LiVIr2 (space group Fm-3m), Ir–V antisite pair, charge: 0; ML-DFT-r2SCAN; energy cost of swapping two nearby atoms: 2.34 eV
K(110)/LaScO3(001); ML-r2SCAN+rVV10 (remark: this method failed a lab check); work of separation (WoS): 0.44 J/m2
single-layer SnS2/As(0001) interface; ML-r2SCAN+rVV10; unrelaxed work of adhesion: 0.30 J/m2
Ba2RhSnN (space group P4/mmm); ML-r2SCAN+rVV10; bare plasma frequency ωpl: 4.30 eV
Amm2 BaTiO3(100) on Immm Sr2PdO3(001); ML-r2SCAN+rVV10 (remark: this method failed a lab check); work of interfacial separation: 1.96 J/m2
zirconium oxysulfide (space group P4/nmm); ML-DFT-r2SCAN; formation enthalpy: -2.76 eV atom⁻¹
TiGeN (space group P4/nmm); ML-DFT-r2SCAN; ρ(300 K): 18.3 uOhm cm
Cs2(O2)F6 (space group P1); ML-DFT-HSE06; estimated VBM–CBM gap: 3.06 eV
In0.9375Al0.0625As0.5P0.5/GaP1−xSbx (x = 0.5) heterostructure on InP(001); ML-HSE06+SOC (remark: this method failed a lab check); Ec(GaP0.5Sb0.5) - Ec(In0.9375Al0.0625As0.5P0.5): 0.56 eV
Ga(010)/Li2O(110); ML-r2SCAN+rVV10 (remark: this method failed a lab check); work of separation (WoS): 0.95 J/m2
a-Bi8Se65S27; ML-r2SCAN+D3 (remark: a learned potential made the glass); estimated electronic gap not counting tail states: 1.55 eV
Mg2Ba(PO4)2 (space group C2/m), at 300 K; ML-DFT-r2SCAN; lattice thermal conductivity without isotope scattering: 2.64 W/(m K)
K2BaPbBi2 (space group Pmc21); ML-r2SCAN+rVV10; average electron effective mass: 0.264 mₑ
2H-cuprous chromite (10-10), from the bulk band edges; ML-DFT-HSE06; ionization potential (IP): 5.96 eV
lanthanum scandate (space group Pnma), fluorine atom occupying an oxygen lattice site (F_O); ML-r2SCAN with HSE06 band edges (remark: further charges may be stable); (0/−) level relative to the valence band maximum: 5.62 eV
Fm-3m Mg2Ge(110) on F-43m CdS(110); ML-r2SCAN+rVV10 (remark: this method failed a lab check); work of interfacial separation: 1.42 J/m2
Y3Si6Sn6Au11 (001) (space group P2/m); ML-DFT-r2SCAN; E_vac − EF: 4.65 eV
gallium phosphide (21-31) (space group P-6m2); ML-RPBE; ΔE_ads(OH) at the RPBE level: 0.03 eV
ordered Rb0.25Li0.75O (space group C2/m); ML-DFT-r2SCAN; estimated VBM–CBM gap: 2.82 eV
Sc3Co9Ga2 (space group Immm); ML-DFT-r2SCAN; bare plasma frequency ωpl: 3.12 eV
Sn(100)/baddeleyite-type ZrO2(−111); ML-r2SCAN+rVV10 with HSE06 band edges; n-SBH: 1.33 eV
copper(II) sulfide (211) (space group P42/m); ML-RPBE; ΔE_ads(CO) at the RPBE level: -0.56 eV
Mg3Rh2Ru4 (space group P-3m1); ML-DFT-r2SCAN; formation enthalpy: -0.09 eV atom⁻¹
TaO_x-inserted amorphous SiO2/HfO2 at a cation dose of 10.9×10¹⁴ cm⁻²; ML-DFT-r2SCAN (remark: a learned potential made the glass; this method failed a lab check; the HfO2 is largely crystalline); threshold voltage shift ΔVth: -0.220 V
CdS1−xSex (x = 0.9375)/In0.9375Ga0.0625As0.5Sb0.5 heterostructure on InP(001); ML-HSE06+SOC (remark: this method failed a lab check); Ev(CdS0.0625Se0.9375) - Ev(In0.9375Ga0.0625As0.5Sb0.5): -1.42 eV
single-layer SnO/1T-TaS2 interface; ML-r2SCAN+rVV10; unrelaxed work of adhesion: 0.24 J/m2
LiBa8Mg2UMo4O24 (space group I4/mmm); ML-r2SCAN+U; bulk modulus B: 127 GPa
a-(TeO2)0.503(La2O3)0.198(SiO2)0.299; ML-r2SCAN+rVV10 (remark: a learned potential made the glass); dens.: 5.13 g/cm³
bct indium, dilute solid solution of lead; ML-DFT-r2SCAN; enthalpy of solution from the pure element: 0.27 eV
a-Si73C14H13 (at.%, density 2.604 g/cm³); ML-r2SCAN+rVV10 (remark: a learned potential made the glass); Young modulus: 145 GPa
amorphous Sr67Si33 oxynitride with 34% N; an ML model of a learned potential; dens.: 4.05 g/cm³
rhombohedral GeTe(11-20) on AsS2(100); ML-r2SCAN+rVV10 (remark: this method failed a lab check); work of interfacial separation: 0.33 J/m2